Predictions of a model fitted to DFT for known or invented materials.

- Fe₅AlSi₄ in P2₁: ML-r²SCAN mean linear thermal expansion at 300 K 9.3 ppm/K
- orthorhombic CoB(001)/L10 NbIr(101) interface: ML-r2SCAN+rVV10 (remark: this method failed a lab check) work of separation 4.79 J/m²
- P63/mmc Nb4AlC3(0001) on 6H SiC(10-10): ML-r2SCAN+rVV10 (remark: this method failed a lab check) work of separation 4.61 J/m²
- Pd₂PtSe₆ in C2/m: ML-r2SCAN+rVV10 plasma frequency 1.51 eV